HfTa3C4 in Cmmm by ML-DFT-r2SCAN -> resistivity at 300 K 19.2 μΩ cm
Ba$_6$SrIn$_2$ in C2/m by ML-DFT-r2SCAN -> resistivity at 300 K 129 μΩ cm
CaCu$_4$Al$_8$ in I4/mmm by ML-DFT-r2SCAN -> resistivity at 300 K 10.4 μΩ cm
Ta$_5$HgB$_8$ in R-3m by ML-DFT-r2SCAN -> resistivity at 300 K 20.6 μΩ cm